Q: What does ML-r2SCAN give for Sr3Ge2 [R-3]?
A: The formation energy is -0.63 eV/atom.

Q: What does ML-r2SCAN give for neutral Vac$_\text{O}$ in monoclinic CaZn$_{2}$Si$_{12}$O$_{27}$ [Cm, monoclinic] (O-rich)?
A: The formation energy is 4.93 eV.

Q: What does an ML model of the study of adsorption in HSE06 (starting from r2SCAN's structures) give for the hexagonal ReRu$_{3}$(0001) surface [P6$_{3}$/mmc, hexagonal]?
A: The adsorption energy of CH3 by HSE06 is 0.19 eV.

Task: estimate the ML-r2SCAN+rVV10 with HSE06 band edges result for Bi(0001) on Ta3N5(110) (pseudobrookite structure).
Answer: electron barrier 0.46 eV

Task: estimate the ML-r2SCAN result for tetragonal ordered NaMg$_{0.5}$Zn$_{0.5}$I$_{3}$ [P4/mmm, tetragonal].
Answer: electronic permittivity by r2SCAN 4.13

Task: estimate the ML-r2SCAN result for Li4PdTcSe6 [C2].
Answer: predicted band gap 0.47 eV

Task: estimate the ML-r2SCAN+rVV10 with HSE06 band edges result for C2/c CaGa4O7(20-1) on P-4m2 InGaP2(001) [zincblende (100)], fit 2.
Answer: valence offset (film less substrate) -2.50 eV

Task: estimate the ML-r2SCAN+rVV10 with HSE06 band edges result for Fm-3m Mg2Sn(111) on Pnma BaCu2Se2(101).
Answer: valence offset (film less substrate) 1.00 eV